Surrogate-model predictions

## Al₂O₃ (0001) (corundum structure)–Ba (110) interface
ML-estimated r²SCAN+rVV10 results
remark: this method failed a lab check: a work of adhesion's change between two substrates
interfacial work of separation: 1.59 J/m2

## rhombohedral Bi (011̄2) deposited on trirutile MgSb₂O₆ (100)
ML-estimated r²SCAN+rVV10 results
remark: this method failed a lab check: work of separation
interfacial work of separation: 0.7 J/m2

## cubic SrPd₂ (111) deposited on cubic SrCl₂ (111)
ML-estimated r²SCAN+rVV10 results
remark: this method failed a lab check: work of separation
interfacial work of separation: 0.51 J/m2

## CsCl-type NdCd (111) deposited on orthorhombic LaGaO₃ (110)
ML-estimated r²SCAN+rVV10 results
remark: this method failed a lab check: work of separation
interfacial work of separation: 2.16 J/m2

## hexagonal NbB₂ (0001) deposited on trigonal BaMg₂As₂ (0001)
ML-estimated r²SCAN+rVV10 results
remark: this method failed a lab check: work of separation
interfacial work of separation: 2.13 J/m2

## CsCl-type SmRh (110) deposited on hexagonal ZnO (101̄0)
ML-estimated r²SCAN+rVV10 results
remark: this method failed a lab check: work of separation
interfacial work of separation: 2.14 J/m2

## orthorhombic CaSO₄ (001) deposited on zircon-type ZrSiO₄ (100)
ML-estimated r²SCAN+rVV10 results
interfacial work of separation: 0.5 J/m2

## orthorhombic V₆Si₅ (110) deposited on monoclinic Pd₅B₂ (201)
ML-estimated r²SCAN+rVV10 results
interfacial work of separation: 3.84 J/m2

## cubic Si (111) deposited on rhombohedral SnSb₂Te₄ (0001)
ML-estimated r²SCAN+rVV10 results
interfacial work of separation: 1.03 J/m2

## SiO₂ (110) [I4̄2d] deposited on monoclinic BiO₂ (111)
ML-estimated r²SCAN+rVV10 results
interfacial work of separation: 2.11 J/m2

## Cc Cu2SiSe3(010) on R-3c LaAlO3(11-20)
ML-estimated r²SCAN+rVV10 results
interfacial work of separation: 0.91 J/m2

## Pm-3m Na3OCl(110) on Fd-3m La2Hf2O7(110)
ML-estimated r²SCAN+rVV10 results
interfacial work of separation: 0.91 J/m2